ML-r2SCAN+rVV10 gives non-crystalline In9Si8Se83 (at.%) (remark: a learned potential made the glass) a density (d) of 4.32 g/cm^3.

ML-DFT-HSE06 predicts that SnZn2SiAs4 (I-4, No. 82) has a high-frequency dielectric constant of 11.0.

ML-DFT-r2SCAN predicts that a dilute solid solution of tin in Ru (P63/mmc, No. 194) has a solution energy relative to the elemental solute of 0.83 eV.

ML-DFT-r2SCAN gives AlGa3Zr3 (Cmcm, No. 63) an unscreened plasma frequency of 3.06 eV.